Machine-learning estimates, not calculations

According to ML-estimated HSE06, the Mg_Ga-V_Ga complex in wurtzite GaN (remark: shallow levels aren't counted) has a -2/-3 ionization level above the VBM of 2.14 eV.
According to surrogate HSE06, Cd replacing a Si atom next to an extra, interstitial Na atom in alpha-quartz SiO2 [P3221] (remark: shallow levels aren't counted) has a (+1/0) level measured from the valence band maximum of 0.84 eV.
According to ML-HSE06, the C_i defect with the Sr_Ti substitutional defect as its nearest neighbour in rutile TiO2 has a binding energy (positive if they attract) (Sr_Ti(-2) + C_i(+4) → Sr_Ti–C_i(+2)) of 0.7 eV.
At the estimated HSE06 level, substitutional N on the S site directly beside the F_S substitutional defect in bulk 2H-WS2 shows a binding energy (positive if they attract) (F_S(+1) + N_S(-1) → F_S–N_S(0)) of 0.91 eV.
At the ML-HSE06 level, one O atom in an interstitial position and the Cu-on-Al substitution side by side in α-Al2O3 shows a binding energy for Cu_Al(-1) + O_i(0) → Cu_Al–O_i(-1) of 0.62 eV.
According to estimated HSE06, a nearest-neighbor pair of lanthanum replacing a gallium atom and beryllium substituting for gallium in β-Ga2O3 (remark: shallow levels aren't counted) has a +1/0 thermodynamic level (from VBM) of 1.01 eV.
According to surrogate HSE06, Fe(i) with charge +3 in HfZrO4 (ordered ferroelectric) has a migration enthalpy of 2.56 eV.
According to estimated HSE06, B on Zr's site next to Mo on Zr's site in monoclinic ZrO2 [P21/c] has a complex binding energy with E_F at mid-gap of 0.96 eV.
According to estimated HSE06, Zr on Mg's site next to interstitial H in periclase (MgO) has an energy lowering upon pairing, Zr_Mg(+2) + H_i(+1) → Zr_Mg–H_i(+3) of -0.82 eV.
At the estimated r2SCAN level, interstitial Mo atoms in the +3 charge state in wurtzite ZnO shows a rate-limiting migration barrier of 1.21 eV.
At the estimated HSE06 level, interstitial Li next to interstitial O in 3C-SiC [F-43m] shows a binding energy (positive if they attract) (between neutral defects) of 0.66 eV.
At the estimated HSE06 level, a complex of the O monovacancy and the Sc_i defect at nearest-neighbour separation in bixbyite Sc2O3 shows a defect-pair binding energy for v_O(0) + Sc_i(+2) → v_O–Sc_i(+2) of 1.33 eV.
According to ML-estimated HSE06, the Na interstitial adjacent to one Ag atom in place of a host Si atom in Si-I has a E_B (neutral) of 1.14 eV.
According to ML-estimated HSE06, aluminum substituting for indium paired with selenium on the phosphorus site in zinc-blende InP has a binding energy (positive if they attract) (between neutral defects) of -0.05 eV.
At the ML-predicted HSE06 level, Ge on interstitial sites, q = 0 in ZnTe [F-43m] (zinc-blende) shows an activation energy for migration of 0.54 eV.
At the ML-predicted HSE06 level, the S_Ge-Te_Ge pair in diamond-cubic Ge [Fd-3m] shows a charge-neutral pair binding energy of 1.67 eV.
According to ML-estimated HSE06, the Ta_Hf-Te_O complex in HfO2 [Pca21] (remark: shallow levels aren't counted) has a transition level above valence band (-2/-3) of 5.25 eV.
At the estimated HSE06 level, interstitial Ni as a nearest neighbour of one Be atom in place of a host La atom in hexagonal La2O3 [P-3m1] (remark: shallow levels aren't counted) shows a transition level above valence band (+3/+2) of 0.73 eV.
At the ML-estimated HSE06 level, substitutional Ga on the As sublattice beside Al in place of one Ga atom in zinc-blende GaAs [F-43m] (remark: shallow levels aren't counted) shows a transition level above valence band (-1/-2) of 0.87 eV.
At the estimated r2SCAN level, Ar atom at an interstitial site carrying total charge 0 in cuprite Cu2O shows a migration barrier of 0.35 eV.
According to ML-estimated HSE06, a nearest-neighbor pair of Se in place of one Si atom and B replacing a Si atom in SiGe, ordered as zinc blende (the real alloy is random) has a binding energy for B_Si(-1) + Se_Si(+1) → B_Si–Se_Si(0) of 0.33 eV.
At the ML-HSE06 level, the Si_N-C_i pair in h-BN shows a neutral complex dissociation energy of 3.31 eV.
At the estimated r2SCAN level, Mo(i) in charge state +1 in GaP (zinc-blende) shows a migration energy of 1.06 eV.
At the surrogate HSE06 level, interstitial titanium diffusion in AlN [P63mc] (wurtzite, charge 0) shows a migration barrier of 1.58 eV.
According to surrogate HSE06, the +3 state of Ga_int in diamond has a diffusion barrier of 2.46 eV.
According to estimated HSE06, substitutional Na on the Be site directly beside a single Sc atom replacing Be in wurtzite BeO [P63mc] (remark: shallow levels aren't counted) has a E(+1/0) − E_VBM of 0.73 eV.
At the estimated HSE06 level, a complex of carbon at an oxygen site and manganese substituting for tin in rutile SnO2 [P42/mnm] shows a binding energy of the +6 complex of 1.31 eV.
According to ML-estimated r2SCAN, interstitial Co in the +3 charge state in LaAlO3 (rhombohedral) has a migration barrier of 2.51 eV.
According to surrogate HSE06, O at an interstitial site with S occupying one O site as its nearest neighbour in bixbyite In2O3 [Ia-3] has a binding energy (positive if they attract) (S_O(+2) + O_i(0) → S_O–O_i(+2)) of 1.98 eV.
At the surrogate HSE06 level, the Ti-on-Y substitution and Mg on the Y sublattice side by side in cubic Y2O3 [Ia-3] shows an energy lowering upon pairing, Mg_Y(-1) + Ti_Y(0) → Mg_Y–Ti_Y(-1) of 0.16 eV.
At the ML-predicted HSE06 level, the +1 state of the interstitial Co atom in ZnSe [F-43m] (zinc-blende) shows a migration barrier of 0.45 eV.
According to surrogate HSE06, N(F) diffusing via V(F) with charge -1 in CaF2 (fluorite-type) has a migration barrier of 1.46 eV.